Machine-learning estimates, not calculations

Task: estimate the ML-r2SCAN+rVV10 result for Fm-3m InTe(100) on Fm-3m YSb(100).
Answer: work of interfacial separation 1 J m-2

Q: What does ML-r2SCAN+rVV10 give for P4/mmm MnPt (101) on a Fm-3m YSe (100) substrate?
A: The work of interfacial separation is 1.9 J m-2.

Q: What does ML-r2SCAN+rVV10 give for I41/amd Sn(110) on Pmn21 WTe2(001)?
A: The work of interfacial separation is 0.4 J m-2.

Q: What does ML-r2SCAN+rVV10 give for Pm-3n W (110) on a R-3m TlBiS₂ (10-14) substrate (remark: this method failed a lab check: work of separation)?
A: The work of interfacial separation is 3.1 J m-2.

Q: What does ML-r2SCAN+rVV10 give for Pd(001) on TiSi2(010) (C49 structure) (remark: this method has passed no lab check, and failed one on pairs that react)?
A: The work of separation (WoS) is 4.5 J m-2.

Task: estimate the ML-r2SCAN+rVV10 result for I4/mcm Mo₅Si₃ (110) on a R-3m PdCoO₂ (0001) substrate.
Answer: work of interfacial separation 5.4 J m-2

Q: What does ML-r2SCAN+rVV10 give for I4/mcm Zr₂Si (001) on a Pm-3n V₃Ge (100) substrate?
A: The work of interfacial separation is 4.2 J m-2.

Task: estimate the ML-r2SCAN+rVV10 result for Pm-3m RbMnF3(100) on Fm-3m CaSe(100).
Answer: work of interfacial separation 1.1 J m-2